Machine-learning estimates, not calculations

| compound | theory | remark | W_sep [J m⁻²] |
|---|---|---|---|
| rutile IrO2(100) on cubic LuNiSb(110) | ML-estimated r2SCAN+rVV10 | this method failed a lab check: work of separation | 3.69 |
| Pm-3m PaIr3(111) on Pm-3m HfIr3(110) | ML-estimated r2SCAN+rVV10 | - | 4.66 |
| I4/mcm Ta2Si(101) on P63/mmc Ti3AlC2(0001) | ML-estimated r2SCAN+rVV10 | - | 3.99 |
| cubic Mo3Si(111) on tetragonal Nb4O5(201) | ML-estimated r2SCAN+rVV10 | - | 3 |
| hexagonal Ru(0001) on β-Ta2N(0001) | ML-estimated r2SCAN+rVV10 | - | 6.25 |
| δ-NbN(100) on orthorhombic V3B4(112) | ML-estimated r2SCAN+rVV10 | - | 2.96 |
| cubic K2O(110) on half-Heusler TaRuSb(110) | ML-estimated r2SCAN+rVV10 | - | 2.47 |
| sillenite Bi12SiO20(100) on cubic Rb2SnCl6(100) | ML-estimated r2SCAN+rVV10 | - | 0.33 |
| tetragonal Ti2N(111) on orthorhombic Pd2B(110) | ML-estimated r2SCAN+rVV10 | - | 3.29 |
| cubic LuPd(110) on tetragonal AgYTe2(100) | ML-estimated r2SCAN+rVV10 | this method failed a lab check: work of separation | 1.39 |
| L12 NbRh3(111) on cubic Ir(110) | ML-estimated r2SCAN+rVV10 | - | 5.13 |
| tetragonal FePt(100) on D022 NbGa3(112) | ML-estimated r2SCAN+rVV10 | - | 3.75 |
| I4/mmm Mn2Au(110) on P42/mnm TiO2(100) | ML-estimated r2SCAN+rVV10 | this method failed a lab check: work of separation | 1.39 |
| tetragonal SnO(001) on rhombohedral CaCN2(01-12) | ML-estimated r2SCAN+rVV10 | - | 0.29 |
| fcc Cu(110) on orthorhombic PtSi(101) | ML-estimated r2SCAN+rVV10 | - | 2.87 |
| trigonal Sc2C(10-10) on rhombohedral Sr3P2O8(01-15) | ML-estimated r2SCAN+rVV10 | this method failed a lab check: work of separation | 1.34 |